Surrogate-model predictions

{"formula": "cubic Sc2O3", "sg": "Ia-3", "case": "Ag on Sc's site next to Sb on Sc's site", "xc": "ML-HSE06 hybrid DFT", "remark": "shallow levels aren't counted", "transition level (−4/−2) above Ev [eV]": 5.52}
{"formula": "monoclinic ZrO2", "sg": "P21/c", "case": "C on O's site next to W on Zr's site", "xc": "estimated HSE06 hybrid DFT", "binding energy ((C_{O}–W_{Zr})⁺⁶ from C_{O}⁺⁴ + W_{Zr}⁺², positive means attraction) [eV]": -0.52}
{"formula": "2H-tungsten disulfide", "sg": "P6₃/mmc, No. 194", "case": "Ni in an interstitial position neighboring Fe incorporated on the W sublattice", "xc": "ML-predicted HSE06 hybrid DFT", "binding energy ((Fe_{W}–Niᵢ)⁺¹ from Fe_{W}⁰ + Niᵢ⁺¹, positive means attraction) [eV]": 0.15}
{"formula": "bixbyite indium oxide", "sg": "Ia3̄, No. 206", "case": "Mo diffusing interstitially, +2 charge state", "xc": "surrogate r2SCAN meta-GGA", "migration barrier [eV]": 1.6}